These calculated values have been blurred a little, so none is exact.

Going by approximate r²SCAN+rVV10 with HSE06 band edges, the hole barrier from the lower sheet into the upper for a vertical WSeS/SbI3 heterostructure of monolayers (remark: this method failed a lab check: barrier for holes) should be -0.3 eV.
Property: metastable transition level above valence band (-1/-2); system: the Hf–O complex (Hf_Si–O_i) in β-silicon nitride; approximate DFT (r2SCAN) value: 1.12 eV.
For a film of cubic Lu2O3(100) on tetragonal AgTaF6(001), we find the approximate r²SCAN+rVV10 with HSE06 band edges valence offset (film less substrate) to be about 1.4 eV.
Approximate r²SCAN+rVV10 with HSE06 band edges hole barrier for the TiS2–1L-h-BN interface: 0.66 eV.
For the binding energy (positive if they attract) (Fermi level at mid-gap) for the Si–Zr complex (SiGa–ZrGa) in monoclinic gallia, the approximate hybrid DFT (HSE06) value is about -0.1 eV.
Going by approximate r²SCAN (Ansatz, unrelaxed, k points: 2, spin orbit: False), the segregation energy from the bulk for the In-on-Si defect in atomic layer 2 (site 1, next to 4 Si atoms) of the Si/amorphous Ti0.33Si0.67 junction, sample 2 should be about -0.13 eV.
If approximate DFT (r2SCAN) is used for vacancy-assisted diffusion of substitutional Mg on Nb sites in niobium metal (Im-3m, bcc), the resulting activation energy of diffusion is about 2.67 eV.
